Approximate values from a learned model for materials that may not exist:

We ran ML-r2SCAN on Fe-Ta-B metallic glass (36 at.% Ta and 24 at.% B, balance Fe) (remark: a learned potential made the glass) and found that its formation energy E_f is -0.06 eV per atom.
We ran ML-r²SCAN+D4 on Zr2NSe2 [R-3m, no. 166] and found that its modulus of rigidity is 31.2 GPa.
When Ba0.5Ca0.5SnO3/Y0.5Bi0.5Sc0.25Lu0.75O3 on SrHf0.5Sn0.5O3(001) is calculated with an ML model of a dielectric-dependent hybrid+SOC (remark: this method failed a lab check), the CBM of the second layer relative to the first layer is 2.09 eV.
We ran ML-r²SCAN with HSE06 band edges on a substitutional W impurity at the Ta site in Sr2InTaSe6 [C2, no. 5] (remark: further charges may be stable) and found that its (0/−1) CTL above the VBM is 1.25 eV.
We ran ML-HSE06 on Zn5In2S8 [P2, no. 3] and found that its estimated bandgap is 2.69 eV.
We ran ML-r²SCAN+rVV10 on a Pmc2_1 AlGaN2(010) [wurtzite (10-10)]/Immm Nb3B4(001) stack (remark: this method failed a lab check) and found that its work of interfacial separation is 3.34 J/m².
We ran ML-r2SCAN on the (131) face of InSc2N3 [C2/m, no. 12] and found that its ionization energy is 4.14 eV.
When the (001) surface of Lu2MnSn2 [C2/m] is calculated with an ML model of the study of adsorption in HSE06 (starting from r²SCAN's structures), the Ead of O using HSE06 is -2.00 eV.
When Sc3Rh4Cu [P4/mmm, no. 123] is calculated with ML-r2SCAN, the incompressibility is 161 GPa.
We ran ML-r2SCAN on the IrW–a-ZrO2 interface, with 7 interfacial O atoms per nm² (remark: a learned potential made the glass; this method failed a lab check) and found that its effective work function is 5.05 eV.
We ran ML-r2SCAN on the (12-38) face of ordered Cs0.5Na0.5BH4 [R-3m, no. 166] and found that its ionization energy is 7.08 eV.
We ran ML-r2SCAN on ZnZrO3 [Pnma, no. 62] and found that its average electron effective mass is 0.55 mₑ.
When amorphous La82Sr11Mg7 oxynitride with 6% N is calculated with ML-r²SCAN with HSE06's shift (remark: a learned potential made the glass; this method failed a lab check), the estimated Tauc gap energy ET is 3.44 eV.
When ScFeCo2Cu4O10 [Pc, no. 7] is calculated with ML-r²SCAN+U and PBEsol+U, the clamped-ion dielectric permittivity ε(∞) is 8.9.
We ran ML-r2SCAN on a dilute In dopant in body-centered cubic Pt and found that its E_sol relative to the pure solute element is -1.69 eV.
When Pt3Sn(111) on top of NiSi(011) is calculated with ML-r²SCAN+rVV10 (remark: this method failed a lab check), the work of separation (WoS) is 3.17 J/m².